Estimates for ideal, clean interfaces

Formula	Functional	Remark	Work of separation W_sep [J/m^2]
cubic TiN(100)/tetragonal FePt(100)	ML-estimated r2SCAN+rVV10	-	2.61
Imm2 Cu2SnTe3(010) on P42/mnm GeO2(100)	ML-estimated r2SCAN+rVV10	this method failed a lab check: work of separation	0.36
Pmmn TaNi3(100) on Cmcm CaTi2O4(010)	ML-estimated r2SCAN+rVV10	-	2.56
tetragonal ZrH₂(101)/tetragonal Ta₅Ge₃(101)	ML-estimated r2SCAN+rVV10	-	2.69
face-centered cubic Au(111)/hexagonal ZnO(11-20)	ML-estimated r2SCAN+rVV10	this method failed a lab check: work of separation	1.12
orthorhombic Ge₂ON₂(110)/orthorhombic BaCO₃(101)	ML-estimated r2SCAN+rVV10	-	1.21
cubic HfB₁₂(100)/rhombohedral InF₃(10-14)	ML-estimated r2SCAN+rVV10	this method failed a lab check: work of separation	2.19
ε-Cu₁₅Si₄(110)/CsCl-type HoRh(110)	ML-estimated r2SCAN+rVV10	-	3.11
hexagonal V₂AlC(0001)/cubic C(100)	ML-estimated r2SCAN+rVV10	this method failed a lab check: work of separation	5.64
tetragonal MoO₂(100)/orthorhombic LiB₃O₅(100)	ML-estimated r2SCAN+rVV10	this method failed a lab check: work of separation	1.22
tetragonal Y₂BiO₂(001)/α-CaF₂(111)	ML-estimated r2SCAN+rVV10	this method failed a lab check: work of separation	0.71
cubic LaTe(100)/orthorhombic MgTi₂O₅(110)	ML-estimated r2SCAN+rVV10	this method failed a lab check: work of separation	1
I41md NbAs(001) on Cmcm CsCuO(100)	ML-estimated r2SCAN+rVV10	this method failed a lab check: work of separation	0.42
Fm-3m ThGe(100) on P4/nmm BiOF(001)	ML-estimated r2SCAN+rVV10	this method failed a lab check: work of separation	0.95
P63/mmc Hf(10-10) on Fm-3m SrS(100)	ML-estimated r2SCAN+rVV10	this method failed a lab check: work of separation	1.3
Pbcn Rh2O3(001) on Fd-3m Gd2Ti2O7(110)	ML-estimated r2SCAN+rVV10	-	1.51
hexagonal close-packed Os(0001)/tetragonal NbAs(001)	ML-estimated r2SCAN+rVV10	-	5.47
hexagonal Ti₂AlC(0001)/tetragonal BaO₂(110)	ML-estimated r2SCAN+rVV10	this method failed a lab check: work of separation	6.37
Pm-3m RuAl(110) on P-3m1 MgAl2C2(0001)	ML-estimated r2SCAN+rVV10	this method failed a lab check: work of separation	2.64
Fd-3m MgRh2O4(110) on F-43m GaSb(110)	ML-estimated r2SCAN+rVV10	-	1.87
rhombohedral Y₂C(10-14)/tetragonal CuAu(101)	ML-estimated r2SCAN+rVV10	-	2.46
tetragonal MoSi₂(110)/monoclinic TiO(20-1)	ML-estimated r2SCAN+rVV10	-	2.66
trigonal Ag₂BaS₂(10-11)/olivine-type BeAl₂O₄(100)	ML-estimated r2SCAN+rVV10	-	1.34
CuPd(110)/ZrSi(111) (FeB structure)	ML-estimated r2SCAN+rVV10	this method has passed no lab check, and failed one on pairs that react	3.45
Pm-3m FeNi3(110) on I-42d AgGaTe2(110)	ML-estimated r2SCAN+rVV10	this method failed a lab check: work of separation	2.25
Fd-3m LiGa(110) on Pnma Pd3B(001)	ML-estimated r2SCAN+rVV10	-	2.56
cubic TiRu(111)/cubic ZnS(110)	ML-estimated r2SCAN+rVV10	this method failed a lab check: work of separation	2.25
cubic FeNi₃(111)/SnSe(010) [Cmcm]	ML-estimated r2SCAN+rVV10	this method failed a lab check: work of separation	1.62
tetragonal NbAs(103)/rhombohedral RbNdSe₂(0001)	ML-estimated r2SCAN+rVV10	this method failed a lab check: work of separation	0.36
β-Co(110)/tetragonal MnIr(110)	ML-estimated r2SCAN+rVV10	-	4.57
Pnma MoGe2(001) on P63/mmc LiO(0001)	ML-estimated r2SCAN+rVV10	this method failed a lab check: work of separation	0.99
cubic Cu₃Au(100)/tetragonal Zr₂Ni(110)	ML-estimated r2SCAN+rVV10	-	3.59